RaGd8Ho2PtO16 in P-1 by ML-DFT (r2SCAN) → Pugh's ductility index (B/G) 2.34
MgPd4Fe3 in I4/mmm by ML-DFT (r2SCAN) → Pugh's ductility index (B/G) 2.69
Ag4MgGa3 in P4/mmm by ML-DFT (r2SCAN) → Pugh's ductility index (B/G) 5.06
In3OsO7 in Cmcm by ML-DFT (r2SCAN) → Pugh's ductility index (B/G) 2.30